| Formula | Space group | Functional | Bulk-to-shear modulus ratio |
|---|---|---|---|
| monoclinic NaAuCl4 | C2/c | ML-r2SCAN+rVV10 | 2.33 |
| tetragonal Tl2CuCdF6 | I4/mmm | ML-r2SCAN+U | 3.06 |
| Ca6MgCuNi6 | Cmmm | ML-r²SCAN | 2.00 |
| C22H22At2S2 | P1 | ML-r2SCAN+rVV10 | 2.39 |
| orthorhombic CaCoGa3 | Pnma | ML-r²SCAN | 1.70 |
| rhombohedral Ba4LaO6 | R-3c | ML-r²SCAN | 2.43 |
| orthorhombic ZrIn6W5 | Imma | ML-r²SCAN | 2.14 |
| orthorhombic CdCu2Ge2Se3S3 | Immm | ML-r2SCAN+rVV10 | 2.50 |
| monoclinic Ca3MgIn6Sn2O18 | P21/m | ML-r2SCAN+U | 2.36 |
| cubic Cu3ZnTe4 | P-43m | ML-r2SCAN+rVV10 | 4.82 |
| tetragonal LaNiSbO6 | P42nm | ML-r2SCAN+U | 2.69 |
| monoclinic Ti3Pt4Co2 | C2/m | ML-r²SCAN | 2.61 |